These calculated values have been blurred a little, so none is exact.

Approximate r2SCAN+rVV10 with HSE06 band edges | V(110) on HfO2(110) (polar orthorhombic hafnia structure) | Schottky barrier Φ$_n$ | 1.27 eV
Going by approximate r2SCAN+rVV10 with HSE06 band edges, the Schottky barrier Φ$_n$ for R3c ZnSnO$_3$(11$\bar{2}$0) contacted by Cmcm ZrSi(111) (remark: this method failed a lab check: a barrier's change between two metals on one substrate) should be -0.5 eV.
The approximate r2SCAN with hybrid band edges prediction for the conduction-edge offset (barrier for electrons) of amorphous Zr$_{0.7}$Nb$_{0.3}$O$_{1.31}$N$_{0.56}$ on top of GaN (remark: a learned potential made the glass; this method failed a lab check: barrier for electrons) is 0.40 eV.
Note that the approximate r2SCAN with hybrid band edges conduction-edge offset (barrier for electrons) for amorphous TiZrO4 on InAlAs2 (remark: a learned potential made the glass; this method failed its lab check) is about 0.74 eV.
System: AlN(000$\bar{1}$) covered by MoP (remark: this method failed its lab check); functional: approximate r2SCAN with HSE06 band edges; Schottky barrier Φ$_n$: -0.78 eV.
Density functional theory with approximate r2SCAN+rVV10 with HSE06 band edges puts the Schottky barrier Φ$_n$ for R$\bar{3}$c Ga$_2$O$_3$(01$\bar{1}$2) contacted by I4/m Ti$_5$Te$_4$(110) (remark: this method failed a lab check: a barrier's change between two metals on one substrate) at about 0.21 eV.
Within the approximate r2SCAN with HSE06 band edges approximation, the Schottky barrier Φ$_n$ for F-terminated diamond(001) covered by CoSi$_2$ (remark: this method failed its lab check) takes the value about 1.80 eV.
Result for amorphous Si$_{0.4}$Ge$_{0.6}$O$_2$ on top of GaN (remark: a learned potential made the glass; this method failed a lab check: barrier for electrons), approximate r2SCAN with hybrid band edges level, conduction-edge offset (barrier for electrons): 2.16 eV.
The approximate r2SCAN+rVV10 with HSE06 band edges Schottky barrier Φ$_n$ for 1L-WSSe (S side down) on a Fe(110) electrode (remark: this method failed a lab check: a barrier's change between two contacts, against spectra) is about 0.76 eV.
In approximate r2SCAN with HSE06 band edges, the Schottky barrier Φ$_n$ associated with c-BN(110) covered by CoSn$_2$ (remark: this method failed its lab check) is 2.5 eV.
Here the Schottky barrier Φ$_n$ for Ge(111) covered by WP$_2$ (remark: this method failed its lab check) is given by approximate r2SCAN with HSE06 band edges as 0.91 eV.
The approximate r2SCAN with HSE06 band edges functional places the Schottky barrier Φ$_n$ for AlGaN$_2$(0001) covered by RhTe (remark: this method failed its lab check) at about 0.92 eV.
